{"formula": "KLa₂ThSb₂Te₂", "sg": "R3̄m", "xc": "ML-DFT-HSE06", "predicted E_gap [eV]": 0.0}
{"formula": "Be2Ge3CN4", "sg": "P21", "xc": "ML-evGW0", "predicted E_gap [eV]": 4.9}
{"formula": "TlSc₃(BO₃)₄", "sg": "R32", "xc": "ML-DFT-HSE06", "predicted E_gap [eV]": 3.1}
{"formula": "C₄H₈Cl₄NOP", "sg": "P2₁/c", "xc": "ML-DD-r²SCANH with spin-orbit coupling", "predicted E_gap [eV]": 7.9}
{"formula": "CsNa₂Mg₅Ni₂H₁₅", "sg": "P1̄", "xc": "ML-DFT-HSE06", "predicted E_gap [eV]": 2.0}
{"formula": "Rb₂Ga₂Sb₂O", "sg": "C2/m", "xc": "ML-DFT-HSE06", "predicted E_gap [eV]": 1.2}
{"formula": "Cs₃Rb(SeO₃)₂", "sg": "P3̄m1", "xc": "ML-DFT-HSE06", "predicted E_gap [eV]": 5.5}
{"formula": "Ti3Ni2Ge3Te6", "sg": "P21/m", "xc": "ML-DFT-HSE06", "predicted E_gap [eV]": 0.0}
{"formula": "Rb2Li2Mg2Sn6B9N9Se16", "sg": "P-6m2", "xc": "ML-DFT-HSE06", "predicted E_gap [eV]": 1.3}
{"formula": "Ti₆GaSb₂", "sg": "P6̄2m", "xc": "ML-DFT-HSE06", "predicted E_gap [eV]": 0.0}
{"formula": "Ti₁₀O₁₃N₃", "sg": "Cm", "xc": "ML-DFT-HSE06", "predicted E_gap [eV]": 0.7}
{"formula": "SrBe(OH)₄", "sg": "I4₁/acd", "xc": "ML-DFT-HSE06", "predicted E_gap [eV]": 6.4}
{"formula": "SrMg2Ga2N4", "sg": "Cm", "xc": "ML-DFT-HSE06", "predicted E_gap [eV]": 3.0}
{"formula": "CsAgHfSe₃", "sg": "Cmcm", "xc": "ML-DFT-HSE06", "predicted E_gap [eV]": 1.4}
{"formula": "Zr₃O₇", "sg": "Pc", "xc": "ML-DFT-HSE06", "predicted E_gap [eV]": 4.6}
{"formula": "C22H20P2O18U2", "sg": "P-1", "xc": "ML-DFT-HSE06", "predicted E_gap [eV]": 3.4}
{"formula": "Ga₂Sb₂S", "sg": "R3̄m", "xc": "ML-DFT-HSE06", "predicted E_gap [eV]": 0.1}
{"formula": "MnFeCl₄", "sg": "C2/m", "xc": "ML-DFT-HSE06", "predicted E_gap [eV]": 3.6}
{"formula": "Cs3Na2AuSe9", "sg": "R-3", "xc": "ML-DFT-HSE06", "predicted E_gap [eV]": 1.7}
{"formula": "Ni₂ZrZn", "sg": "P6₃/mmc", "xc": "ML-DFT-HSE06", "predicted E_gap [eV]": 0.0}
{"formula": "AcRh₂Sn₂", "sg": "P4/nmm", "xc": "ML-DFT-HSE06", "predicted E_gap [eV]": 0.0}
{"formula": "La₃InO₆", "sg": "P2₁2₁2", "xc": "ML-DFT-HSE06", "predicted E_gap [eV]": 4.3}
{"formula": "Rb₃NaSnO₄", "sg": "P2₁", "xc": "ML-DFT-HSE06", "predicted E_gap [eV]": 4.0}
{"formula": "MnMgO3", "sg": "R3m", "xc": "ML-DD-r²SCANH with spin-orbit coupling", "predicted E_gap [eV]": 3.6}